Machine-learning estimates, not calculations

Within surrogate HSE, Si-site Ga complexed with O-site S in HfSiO4 [I41/amd] is found to have a binding energy E_b (Ga_Si′ + S_O•••• → (Ga_Si-S_O)•••, energy released on pairing) of 3.27 eV.

Be on Mo's site next to Ti on Mo's site in 2H-MoS2 [P63/mmc] was studied in surrogate HSE, where its binding energy E_b (neutral defects, energy released on pairing) equals 0.63 eV.

Si-site Zn complexed with Si-site Zr in beta-Si3N4 [P63/m] was studied in estimated HSE, where its binding energy E_b (Zn_Si′′ + Zr_Si′ → (Zn_Si-Zr_Si)′′′, energy released on pairing) equals -0.94 eV.

A N-on-B antisite defect complexed with B-site Ti in h-BN [P63/mmc] was studied in surrogate HSE, where its binding energy E_b (neutral defects, energy released on pairing) equals 1.22 eV.

O-site S complexed with F in an interstitial position in wurtzite ZnO [P63mc] was studied in estimated HSE, where its binding energy E_b (Fermi energy at the conduction band edge, energy released on pairing) equals 0.15 eV.

As on Ga's site next to interstitial N in wurtzite GaN [P63mc] was studied in surrogate HSE, where its binding energy E_b (neutral defects, energy released on pairing) equals 1.85 eV.

Within ML-estimated HSE, O-site F complexed with Hf-site La in monoclinic HfO2 is found to have a binding energy E_b (neutral defects, energy released on pairing) of 5.35 eV.

Mg on Ga's site next to W on In's site in InGaZnO4 [P2/m] (an ordered alloy) was studied in ML-HSE, where its binding energy E_b (Mg_Ga′ + W_In••• → (Mg_Ga-W_In)••, energy released on pairing) equals 0.98 eV.